Crystal	Space group	Theory	Elastic constant C44 [GPa]
Sc12Ge13Te6P3Se6	P63/mmc, hexagonal	ML-r²SCAN+rVV10	32.6
Ba2In2O5 (barium indate)	Ama2, orthorhombic	ML-r²SCAN+U	45.3
Sr3Ge2As4	C2/m, monoclinic	ML-r²SCAN	25.9
intermetallic MoRh2Cu	P4/mmm, tetragonal	ML-r²SCAN	136.7
yttrium palladium silicide (YPd5Si)	P4/mmm, tetragonal	ML-r²SCAN	56.1
rhodium bismuth antimonide (Rh3Bi2Sb)	Cmcm, orthorhombic	ML-r²SCAN	53.2
cesium indium tantalum chloride (CsInTa3Cl9)	P-1, triclinic	ML-r²SCAN	9.0
Ba4Y2Si2O11	Pmc21, orthorhombic	ML-r²SCAN+U	46.7
Zr3MnNb4Pd3Ru5	P4mm, tetragonal	ML-r²SCAN	71.0
KBa2IO6	Fm-3m, cubic	ML-r²SCAN	32.1
Zn3P2 (zinc phosphide)	R-3c, rhombohedral	ML-r²SCAN	27.8
strontium silver germanide (SrAg4Ge2)	Cmmm, orthorhombic	ML-r²SCAN	35.7
Sb2S2Se	R3m	ML-r²SCAN+rVV10 and r²SCAN	15.7
calcium tin sulfide (CaSnS3)	R-3, rhombohedral	ML-r²SCAN+rVV10 and r²SCAN	27.6
Zn3Pd3Al8	Immm	ML-r²SCAN	50.7
intermetallic YCu2Fe3	P4/mmm, tetragonal	ML-r²SCAN	49.9
intermetallic ScCd5	P-62m, hexagonal	ML-r²SCAN	24.2
mercury beryllium telluride (HgBeTe2)	P-4m2, tetragonal	ML-r²SCAN+rVV10	27.8
CaSb2O4	P21/m, monoclinic	ML-r²SCAN	16.8
praseodymium cobalt germanide (PrCoGe)	Pnma, orthorhombic	ML-r²SCAN	59.9
intermetallic SnRh2Ru	Fm-3m, cubic	ML-r²SCAN	110.7
zirconium palladium silicide (Zr4PdSi3)	P4/mmm, tetragonal	ML-r²SCAN	77.5
Y2CoSnGa	Imm2	ML-r²SCAN	39.6
intermetallic CaLa2MgIr	P4/mmm, tetragonal	ML-r²SCAN	19.1